Estimates for ideal, clean interfaces

* R-3m RbDyO2(0001) on F-43m SiC(111)B: surrogate r²SCAN+rVV10 work of separation per unit area 0.7 J/m²
* zirconium monosilicide (001) (Cmcm) on thulium oxysulfide (0001) (P3̄m1): surrogate r²SCAN+rVV10 (remark: this method failed a lab check: work of separation) work of separation per unit area 1.8 J/m²
* Pm-3m BaSnO3(110) on I-42d CuGaTe2(110): surrogate r²SCAN+rVV10 work of separation per unit area 1.2 J/m²
* manganese titanate (011̄2) (R3̄) on silica(001) (P4₃2₁2): surrogate r²SCAN+rVV10 work of separation per unit area 2.7 J/m²
* P63/mmc Mg(0001) on I-42m Cu2CdSnTe4(101): surrogate r²SCAN+rVV10 (remark: this method failed a lab check: work of separation) work of separation per unit area 1.1 J/m²
* P42/mnm IrO2(110) on P4/mmm TiAl(110): surrogate r²SCAN+rVV10 work of separation per unit area 4.7 J/m²
* Pt₃Ge(101) (I4/mcm) on CoPt(001) (P4/mmm): surrogate r²SCAN+rVV10 work of separation per unit area 4 J/m²
* Fm-3m Co2MnSi(111) on P6/mmm ThNi2(0001): surrogate r²SCAN+rVV10 work of separation per unit area 5.1 J/m²